AlCd2AsO6 (space group C2/c), at a temperature of 300 K | ML-r2SCAN | frequency ω at which the normalized cumulative κ_L reaches 90% 194 cm^-1
BiBa2SrSb (space group P3m1), at a temperature of 300 K | ML-r²SCAN+rVV10 | frequency ω at which the normalized cumulative κ_L reaches 90% 72.1 cm^-1
Ra3Fe2TiO9 (space group P63mc), at 300 K | ML-r²SCAN+U | frequency ω at which the normalized cumulative κ_L reaches 90% 191 cm^-1
Y2OSeF2 (space group P6_3/m), at a temperature of 300 K | ML-r2SCAN | frequency ω at which the normalized cumulative κ_L reaches 90% 173 cm^-1
GaGeS3 (space group C2/m), at 300 K | ML-r²SCAN+rVV10 | frequency ω at which the normalized cumulative κ_L reaches 90% 142 cm^-1
MnCdPO4 (space group I-4), at a temperature of 300 K | ML-r2SCAN | frequency ω at which the normalized cumulative κ_L reaches 90% 112 cm^-1
AgScSnS4 (space group Imma), at 300 K | ML-r2SCAN | frequency ω at which the normalized cumulative κ_L reaches 90% 138 cm^-1
HCoMnF6 (space group P4_2nm), at a temperature of 300 K | ML-r²SCAN+U | frequency ω at which the normalized cumulative κ_L reaches 90% 203 cm^-1